Ca2RhSn2 [C2/m, No. 12] was studied in ML-r2SCAN, where its shear modulus G equals 27.6 GPa.
The (10-1) surface of Mn2Ir3 [C2/c] was studied in ML-r2SCAN, where its workfunction equals 4.54 eV.
amorphous La49Al38Li13 oxide was studied in ML-r2SCAN+rVV10 (remark: a learned potential made the glass), where its energy of formation from the elements equals -3.41 eV/atom.
Within ML-RPBE, the (11-20) surface of Ta2WMo3 [P-3m1] is found to have an E_ads(C) from RPBE of 1.09 eV.
The (211) surface plane of CsTcO4 (caesium pertechnetate) [I41/a, No. 88] was studied in ML-r2SCAN, where its surface energy γ equals 0.17 J m-2.
BiCaCl6In [P-31c, No. 163] was studied in ML-HSE06, where its predicted E_gap equals 3.47 eV.
Within ML-HSE06, RbLaZnS3 [Cmcm] is found to have a clamped-ion dielectric permittivity ε(∞) of 4.23.
Within ML-r2SCAN, the Pt host with N solute at T = 600 K is found to have a grain-boundary segregation free energy ΔG_seg of -0.37 eV.
Mo2S3/AlN (000-1) was studied in ML-r2SCAN with HSE06 band edges (remark: this method failed a lab check), where its Ec − EF at the interface equals 3.55 eV.
Within ML-HSE06, Br4MgNi [P2/m, No. 10] is found to have a predicted E_gap of 3.60 eV.
Within an ML model of a dielectric-dependent hybrid + spin-orbit coupling, LaGaO3/LaScO3 on KTaO3(001) (remark: this method failed a lab check) is found to have a conduction band offset Ec(LaScO3) − Ec(LaGaO3) of 0.76 eV.
Within ML-r2SCAN, Ti6Tl6Ag5IO27 [P21] is found to have an εs of 37.6.
Iridium at the tantalum position (Ir_Ta) in O26Si4Sr3Ta6 [P-62m, No. 189] (in the growth that favours it most) was studied in ML-r2SCAN with HSE06 band edges (remark: further charges may be stable), where its defect formation energy with EF halfway between the VBM and CBM equals 1.22 eV.
Within ML-r2SCAN, Ag4BiKNaSb [I4/mmm, No. 139] is found to have a predicted E_gap of 0.00 eV.
Within ML-r2SCAN on a learned potential's paths, interstitial chromium (Cr_i) diffusion in CrFe2Ir3 [Cmmm, No. 65] (path: the easiest) is found to have an Em of 0.85 eV.
Within ML-r2SCAN, amorphous SiO2/HfO2 with an oxide layer of 75% P and 25% Ce (remark: a learned potential made the glass; this method failed a lab check; the HfO2 is largely crystalline) is found to have a shift in threshold voltage of -0.635 V.
Te-Ge-Ag glass (29 at.% Ge and 20 at.% Ag, balance Te) was studied in ML-r2SCAN with HSE06's shift (remark: a learned potential made the glass; this method failed a lab check), where its predicted Tauc bandgap Eg equals 0.31 eV.
amorphous Zr0.8Sr0.2O1.8 on InAlAs2 was studied in ML-r2SCAN with hybrid band edges (remark: a learned potential made the glass; this method failed a lab check), where its conduction band discontinuity (Zr0.8Sr0.2O1.8 minus InAlAs2) equals 1.57 eV.
the lithiophosphate-type Li3PO4 (010)–CuZn (110) interface was studied in ML-r2SCAN+rVV10 (remark: this method failed a lab check), where its work of separation W_sep equals 0.48 J m-2.
Within ML-r2SCAN+rVV10, silicon niobium gallium oxide glass (Si0.64Nb0.19Ga0.17O2.01) (remark: a learned potential made the glass) is found to have an energy of formation from the elements of -2.78 eV/atom.
Sr(001) on Li3PO4(010) (lithiophosphate structure) was studied in ML-r2SCAN+rVV10 (remark: this method failed a lab check), where its work of separation W_sep equals 0.40 J m-2.
Within ML-r2SCAN+D3, Te-As-Ge-Sb glass (24 at.% As, 9 at.% Ge and 9 at.% Sb, balance Te) (remark: a learned potential made the glass) is found to have a form. energy of 0.08 eV/atom.
Se-Sb-S glass (26 at.% Sb and 24 at.% S, balance Se) was studied in ML-r2SCAN+rVV10 (remark: a learned potential made the glass), where its modulus of elasticity equals 17.7 GPa.
A vacancy on the carbon sublattice (V_C) in BaC2O6Rb2 [R-3m, No. 166] was studied in ML-r2SCAN+rVV10 with HSE06 band edges (remark: further charges may be stable), where its ε(0/-1) − Ev equals 2.91 eV.
Os2RhU [Fm-3m, No. 225] was studied in ML-r2SCAN, where its predicted E_gap equals 0.00 eV.
Within ML-r2SCAN+rVV10, cubic NaF (100) on hexagonal NaO (10-10) (remark: this method failed a lab check) is found to have a work of separation W_sep of 0.65 J m-2.
Within ML-r2SCAN, InS3Sn2 [Immm, No. 71] is found to have a shear modulus G of 24.2 GPa.
a cubic Cu3TaS4 (100)/hexagonal WSe2 (0001) heterostructure, lattice match 2 was studied in ML-r2SCAN+rVV10 with HSE06 band edges, where its valence band offset Ev(Cu3TaS4) − Ev(WSe2) equals -0.12 eV.
Within ML-HSE06 + spin-orbit coupling, the interface of AlGaAs (Al content 18.75%) with Al0.5Ga0.5As0.75Sb0.25 grown on ZnS0.6875Se0.3125(001) (remark: this method failed a lab check) is found to have a conduction band offset Ec(Al0.5Ga0.5As0.75Sb0.25) − Ec(Al0.1875Ga0.8125As) of -0.22 eV.
Ca5SrO6 [C2/m] was studied in ML-r2SCAN+U, where its average electron effective mass equals 0.56 m_e.
AlMo4Se8 [F-43m, No. 216] was studied in ML-GW (G₀W₀@HSE06), where its predicted E_gap equals 0.98 eV.
Within ML-r2SCAN+rVV10, hexagonal Be (0001) on cubic ScSb (100) (remark: this method failed a lab check) is found to have a work of separation W_sep of 1.32 J m-2.